Formula, Method, Remark, n-type Schottky barrier [eV]
"rhombohedral Pd₂₀Te₇(011̄2)/antifluorite Na₂O(110) contact, coincidence cell 4", ML-r2SCAN+rVV10 with HSE06 band edges, this method failed a lab check, 1.3
cubic CoGa(110)/cubic CdS(100) contact, ML-r2SCAN+rVV10 with HSE06 band edges, this method failed a lab check, 0.6
A15 W(110)/tetragonal CuGaSe₂(103) contact, ML-r2SCAN+rVV10 with HSE06 band edges, this method failed a lab check, 0.6
tetragonal MoO₂(100)/tetragonal NaMgAs(001) contact, ML-r2SCAN+rVV10 with HSE06 band edges, this method failed a lab check, 1.8
body-centered cubic Nb(110)/monoclinic La₂Si₂O₇(001) contact, ML-r2SCAN+rVV10 with HSE06 band edges, this method failed a lab check, 2.5
C2/m TaSb2(20-1) on Pmn21 Cu2MgSiSe4(010), ML-r2SCAN+rVV10 with HSE06 band edges, this method failed a lab check, 1.2
"cubic TaIr₃(111)/cubic BAs(111)A contact, coincidence cell 3", ML-r2SCAN+rVV10 with HSE06 band edges, this method failed a lab check, 1.2
I4/mcm Fe2B(101) on Fm-3m GeTe(100), ML-r2SCAN+rVV10 with HSE06 band edges, this method failed a lab check, 0.3